Predictions of a model fitted to DFT for possibly hypothetical materials (not simulated directly).

## BaIrTeO6 [P312]
ML-HSE results
clamped-ion dielectric permittivity ε(∞): 3.86

## TaOF₃ homobilayer
ML-r²SCAN+rVV10 results
remark: this method failed a lab check
work of separation W_sep: 0.387 J/m²

## rhombohedral Li₄La₂Ag₂Au [R3̄m]
ML-r²SCAN+rVV10 results
heat of formation: -0.27 eV/atom

## tetragonal Ir₅Ge₃(110) surface [P4/mmm]
ML-r²SCAN results
work function: 4.93 eV

## monoclinic Pb₂Ge₃O₈(100) surface [C2/m]
ML-r²SCAN+U results
valence band maximum below the vacuum level: 4.99 eV

## As(0001)/monolayer WS₂
ML-r²SCAN+rVV10 with HSE06 band edges results
remark: this method failed a lab check
Schottky barrier to the conduction band: 0.55 eV

## cubic PbPd₃O₄ [Pm3̄n], neutral V_O defect, O-rich growth conditions
ML-r²SCAN results
formation energy E_f: 2.71 eV

## Zn(0001) on YTaO4(010) (M′-fergusonite structure)
ML-r²SCAN+rVV10 with HSE06 band edges results
Schottky barrier to the conduction band: 1.04 eV